Estimates for ideal, clean interfaces

crystal; method; remark; result
LuPd(110) covered by β-W(100); ML-estimated r2SCAN+rVV10; -; ideal work of separation (W_sep) 3.79 J/m2
MgCu2(111) covered by TiTc(111); ML-estimated r2SCAN+rVV10; -; ideal work of separation (W_sep) 3.48 J/m2
Pm-3m Sr3SnO(110) on P63/mmc Ti2AlN(0001); ML-estimated r2SCAN+rVV10; -; ideal work of separation (W_sep) 1.43 J/m2
Pm-3m TiRu(110) on Pnma HfSi(110); ML-estimated r2SCAN+rVV10; -; ideal work of separation (W_sep) 3.58 J/m2
YB12(100) covered by NdPt2(110); ML-estimated r2SCAN+rVV10; -; ideal work of separation (W_sep) 3.36 J/m2
Pm-3m Fe4N(100) on I4/mmm In(001); ML-estimated r2SCAN+rVV10; -; ideal work of separation (W_sep) 2.55 J/m2
Hf(10-11) covered by YZn(110); ML-estimated r2SCAN+rVV10; -; ideal work of separation (W_sep) 2.8 J/m2
Tl(0001) on In2O3(01−12) (corundum type); ML-estimated r2SCAN+rVV10; this method failed a lab check: a work of adhesion's change between two substrates; separation work 0.92 J/m2
WO3(001) covered by BaO2(001); ML-estimated r2SCAN+rVV10; -; ideal work of separation (W_sep) 0.41 J/m2
ZnAs2(100) covered by Rh(100); ML-estimated r2SCAN+rVV10; this method failed a lab check: work of separation; ideal work of separation (W_sep) 2.33 J/m2
LiPb(01-12) covered by LaS(100); ML-estimated r2SCAN+rVV10; -; ideal work of separation (W_sep) 0.83 J/m2
P4/mbm YB4(110) on P63/mmc Ti2InN(0001); ML-estimated r2SCAN+rVV10; -; ideal work of separation (W_sep) 4.5 J/m2